Rough figures, taken from calculations and perturbed at random.

If approximate r²SCAN with HSE06 band edges is used for the Nb₃Os–c-BN(110) interface (remark: this method failed its lab check), the resulting φBp is about 2.78 eV.
The approximate r²SCAN with HSE06 band edges value of the φBp for the CuS₂–AlGaN₂(0001̄) interface (remark: this method failed its lab check) is 1.06 eV.
For Nb₃Si(100) deposited on TlF(100) (remark: this method failed a lab check: a barrier's change between two metals on one substrate), we find the approximate r²SCAN+rVV10 with HSE06 band edges φBp to be about 3.08 eV.
If approximate r²SCAN with HSE06 band edges is used for the Pd₂Ga–6H-SiC(0001̄) interface (remark: this method failed its lab check), the resulting φBp is about 1.83 eV.
Note that the approximate r²SCAN+rVV10 with HSE06 band edges φBp for ML SnSe on a TiN(110) electrode (remark: the sheet didn't stay whole; this method failed a lab check: a barrier's change between two contacts, against spectra) is about 0.64 eV.
